Properties predicted by machine learning for materials that may not exist (not calculations).

At the ML-r2SCAN level, Y2Pt3As (space group R-3m) shows a λ × ρ$_{0}$ of 17.2 ×10⁻¹⁶ Ω m².
According to ML-r2SCAN, LaAuPtZn (space group Amm2) has a λ × ρ$_{0}$ of 17.6 ×10⁻¹⁶ Ω m².
According to ML-r2SCAN+rVV10, Cr2TaTe4 (space group C2/m) has a λ × ρ$_{0}$ of 61.8 ×10⁻¹⁶ Ω m².
According to ML-r2SCAN, Hf$_{3}$Mg$_{4}$Zn$_{4}$ (space group R3) has a λ × ρ$_{0}$ of 23.2 ×10⁻¹⁶ Ω m².
At the ML-r2SCAN level, La$_{3}$As$_{2}$Ge$_{4}$ (space group C2/m) shows a λ × ρ$_{0}$ of 22.0 ×10⁻¹⁶ Ω m².
At the ML-r2SCAN level, Fe$_{2}$Ni$_{5}$Pt (space group I4/mmm) shows a λ × ρ$_{0}$ of 10.3 ×10⁻¹⁶ Ω m².
According to ML-r2SCAN, Sr$_{2}$Ca$_{7}$Mn$_{10}$In$_{7}$ (space group P$\bar{1}$) has a λ × ρ$_{0}$ of 56.7 ×10⁻¹⁶ Ω m².
According to ML-r2SCAN, Ba$_{3}$CaSn$_{8}$Ru$_{2}$Pt$_{6}$ (space group P$\bar{4}$m2) has a λ × ρ$_{0}$ of 25.2 ×10⁻¹⁶ Ω m².
According to ML-r2SCAN, LaMgRu$_{2}$Ge$_{2}$ (space group P4mm) has a λ × ρ$_{0}$ of 23.2 ×10⁻¹⁶ Ω m².
At the ML-r2SCAN level, Sr$_{2}$RhSb (space group P2$_{1}$/m) shows a λ × ρ$_{0}$ of 121 ×10⁻¹⁶ Ω m².
According to ML-r2SCAN, Sc$_{4}$SiGe$_{7}$Pt$_{12}$ (space group P6/mmm) has a λ × ρ$_{0}$ of 25.2 ×10⁻¹⁶ Ω m².
At the ML-r2SCAN level, YAgAs$_{2}$ (space group P4/nmm) shows a λ × ρ$_{0}$ of 21.9 ×10⁻¹⁶ Ω m².
At the ML-r2SCAN level, Y$_{8}$Hf$_{2}$In$_{3}$CuMo$_{2}$ (space group I$\bar{4}$m2) shows a λ × ρ$_{0}$ of 31.1 ×10⁻¹⁶ Ω m².
At the ML-r2SCAN level, YHfMn6Zn6Rh2 (space group P4/mmm) shows a λ × ρ$_{0}$ of 25.8 ×10⁻¹⁶ Ω m².
According to ML-r2SCAN, Mo$_{4}$GaAl$_{3}$ (space group C2/m) has a λ × ρ$_{0}$ of 14.7 ×10⁻¹⁶ Ω m².
According to ML-r2SCAN, GaZnO$_{2}$ (space group R$\bar{3}$m) has a λ × ρ$_{0}$ of 24.9 ×10⁻¹⁶ Ω m².
At the ML-r2SCAN level, InZn$_{3}$Ti$_{2}$ (space group C2/c) shows a λ × ρ$_{0}$ of 26.9 ×10⁻¹⁶ Ω m².
According to ML-r2SCAN, NiCuVSe$_{3}$ (space group P2$_{1}$/m) has a λ × ρ$_{0}$ of 44.0 ×10⁻¹⁶ Ω m².
At the ML-r2SCAN level, Hf$_{2}$TiCu (space group P4/mmm) shows a λ × ρ$_{0}$ of 17.3 ×10⁻¹⁶ Ω m².
According to ML-r2SCAN, Pd$_{12}$CuIn$_{3}$ (space group P4/mmm) has a λ × ρ$_{0}$ of 12.4 ×10⁻¹⁶ Ω m².
At the ML-r2SCAN level, MgHf2TiN4 (space group Imma) shows a λ × ρ$_{0}$ of 13.2 ×10⁻¹⁶ Ω m².
At the ML-r2SCAN level, ScAgAs$_{2}$ (space group P4/nmm) shows a λ × ρ$_{0}$ of 19.7 ×10⁻¹⁶ Ω m².
According to ML-r2SCAN, V$_{2}$RhCo$_{8}$ (space group C2/m) has a λ × ρ$_{0}$ of 12.5 ×10⁻¹⁶ Ω m².
According to ML-r2SCAN, BaCu$_{2}$RhB (space group P4/mmm) has a λ × ρ$_{0}$ of 22.0 ×10⁻¹⁶ Ω m².